Machine-learning estimates, not calculations

At the surrogate r2SCAN+rVV10 level, P6/mmm NdGa₂(101̄2) covered by Pm3̄m ScAl₃(100) shows a work of separation of 2.35 J/m². According to surrogate r2SCAN+rVV10, Pnnm RuAs₂(010) covered by R3̄c LaAlO₃(0001) has a work of separation of 1 J/m². At the surrogate r2SCAN+rVV10 level, P4/mmm Sr₂Nb₅O₉(001) covered by P2₁/m Ir₄Si₅(001) shows a work of separation of 1.38 J/m². At the surrogate r2SCAN+rVV10 level, Fm3̄m K₂PtCl₆(100) covered by P4/mbm YB₄(001) (remark: this method failed a lab check: work of separation) shows a work of separation of 1.26 J/m². According to surrogate r2SCAN+rVV10, Aem2 Bi₂TeO₅(100) covered by P4mm BaTiO₃(110) has a work of separation of 0.51 J/m². According to surrogate r2SCAN+rVV10, Pa3̄ MgTe₂(110) covered by P4/mmm TiAl(110) (remark: this method failed a lab check: work of separation) has a work of separation of 1.84 J/m². According to surrogate r2SCAN+rVV10, R3̄m CaCN₂(112̄0) covered by Pm3̄m PrMg(110) (remark: this method failed a lab check: work of separation) has a work of separation of 0.91 J/m². At the surrogate r2SCAN+rVV10 level, Pnnm RuAs₂(101) covered by Fm3̄m TiC(100) (remark: this method failed a lab check: work of separation) shows a work of separation of 2.69 J/m². At the surrogate r2SCAN+rVV10 level, Cmcm CrB(111) covered by Pbcn Mo₂C(111) shows a work of separation of 4.13 J/m². According to surrogate r2SCAN+rVV10, Pm3̄m Mg₃NF₃(100) covered by Pm3̄m YAg(100) (remark: this method failed a lab check: work of separation) has a work of separation of 1.21 J/m². At the surrogate r2SCAN+rVV10 level, Pnma BaCO₃(100) covered by P6₃/mmc Er(0001) (remark: this method failed a lab check: work of separation) shows a work of separation of 1.38 J/m². According to surrogate r2SCAN+rVV10, Pm3̄n V₃Sb(110) covered by I4̄3d Cu₁₅Si₄(110) has a work of separation of 4.62 J/m². According to surrogate r2SCAN+rVV10, R3̄m UO₂F₂(0001) covered by Fm3̄m InTe(111) (remark: this method failed a lab check: work of separation) has a work of separation of 0.59 J/m². According to surrogate r2SCAN+rVV10, Fd3̄m LaRu₂(100) covered by I4/mmm Pt₂Si(112) has a work of separation of 3.26 J/m². According to surrogate r2SCAN+rVV10, P4̄m2 InGaAs₂(100) [zincblende (110)] covered by Im3̄m Na(111) (remark: this method failed a lab check: work of separation) has a work of separation of 1.03 J/m². According to surrogate r2SCAN+rVV10, F4̄3m DyNiSb(100) covered by Im3̄m Ir₃Ge₇(100) (remark: this method failed a lab check: work of separation) has a work of separation of 2.27 J/m². At the surrogate r2SCAN+rVV10 level, Im-3m W(110) on Fm-3m KF(100) (remark: this method failed a lab check: work of separation) shows a work of separation of 0.35 J/m². According to surrogate r2SCAN+rVV10, P6₃/mmc Cd(101̄0) covered by I4/mcm CuAl₂(101) has a work of separation of 1.54 J/m². At the surrogate r2SCAN+rVV10 level, Cmcm YGe(010) covered by Pbcn W₂C(010) shows a work of separation of 3.31 J/m². At the surrogate r2SCAN+rVV10 level, the Sb(0001)/V-terminated A15-structured V₃Si(111) interface (remark: this method has passed no lab check, and failed one on pairs that react) shows a work of separation of 2.57 J/m². At the surrogate r2SCAN+rVV10 level, Fm3̄m Pb(100) covered by I4/mmm Gd₂BiO₂(001) shows a work of separation of 1.48 J/m². According to surrogate r2SCAN+rVV10, I4/mmm Gd₂BiO₂(001) covered by Fm3̄m LaBi(100) has a work of separation of 1.43 J/m². According to surrogate r2SCAN+rVV10, P6₃/mmc Ta₂AlC(0001) covered by P6/mmm LaZn₅(0001) has a work of separation of 4.36 J/m². According to surrogate r2SCAN+rVV10, Amm2 KNbO3(010) on Fm-3m Na2Se(111) has a work of separation of 0.44 J/m².